ML estimates for materials that may not exist

Formula  Method  Remark  Young modulus [GPa]
a-Fe₀.₆₈Zr₀.₁₈C₀.₀₉Cr₀.₀₅  ML-r²SCAN  a learned potential made the glass; the modulus is about 15% above a fully relaxed glass's  125
non-crystalline Zn₀.₃₈Ge₀.₃W₀.₂₉Ga₀.₀₃O₁.₉  ML-r2SCAN+rVV10  a learned potential made the glass  55
non-crystalline Zr₀.₅₁Si₀.₂Sn₀.₁₈O₀.₁₁ (ρ = 2.336 g/cm³)  ML-r2SCAN+rVV10  a learned potential made the glass  110
non-crystalline silicon magnesium oxynitride (Si₀.₉₇Mg₀.₀₃O₀.₈₂₆N₀.₇₆₃)  ML-r2SCAN+rVV10  a learned potential made the glass  159
amorphous N40Sn51H9 at 2.418 g/cm³  ML-r2SCAN+rVV10  a learned potential made the glass  86
non-crystalline Si₀.₈₄Zr₀.₁₆  ML-r²SCAN  a learned potential made the glass; the modulus is about 15% above a fully relaxed glass's  108
non-crystalline Si₀.₆₄Mo₀.₃₁C₀.₀₅ (ρ = 2.505 g/cm³)  ML-r2SCAN+rVV10  a learned potential made the glass  176
non-crystalline lanthanum zirconium magnesium hafnium oxynitride (La₀.₃₂Zr₀.₂₉Mg₀.₁₉Hf₀.₂O₁.₃₇N₀.₁₈₇)  ML-r2SCAN+rVV10  a learned potential made the glass  111
amorphous Ge48P17Se35  ML-r2SCAN+rVV10  a learned potential made the glass  40
non-crystalline yttrium-nitrogen-hydrogen (25 at.% Y, 25 at.% N and 50 at.% H, ρ = 2.261 g/cm³)  ML-r2SCAN+rVV10  a learned potential made the glass  113
non-crystalline aluminum silicon hafnium oxynitride (Al₀.₅Si₀.₃₁Hf₀.₁₉O₁.₂₇₃N₀.₃₁₈)  ML-r2SCAN+rVV10  a learned potential made the glass  144
non-crystalline Ge₀.₄₉Ti₀.₃La₀.₁₁Ta₀.₁O₂  ML-r2SCAN+rVV10  a learned potential made the glass  75
non-crystalline zirconium aluminum hafnium silicon oxynitride (Zr₀.₃₃Al₀.₂₇Hf₀.₂₆Si₀.₁₄O₁.₁₁₄N₀.₅₀₁)  ML-r2SCAN+rVV10  a learned potential made the glass  150
amorphous N74C26 at 2.475 g/cm³  ML-r2SCAN+rVV10  a learned potential made the glass  201
amorphous Ti74Nb13Pb13 oxide  ML-r2SCAN+rVV10  a learned potential made the glass  96
a-Ta₀.₆₇C₀.₃₃ (ρ = 2.531 g/cm³)  ML-r2SCAN+rVV10  a learned potential made the glass  276